Estimates for ideal, clean interfaces

compound & theory & work of separation per unit area [J m-2] \\
\hline
tetragonal HgCdTe$_{2}$(100) [zincblende (110)]/tetragonal ZnF$_{2}$(110) & ML-r2SCAN+rVV10 & 0.6 \\